Predictions of a model fitted to DFT for possibly hypothetical materials (not first-principles results)

| Crystal | Symmetry | Functional | Hydrostatic pressure coefficient of the energy gap [meV/GPa] |
|---|---|---|---|
| orthorhombic Ba₄MnTaO₈ | Cmmm, #65 | ML-r2SCAN+U | -17 |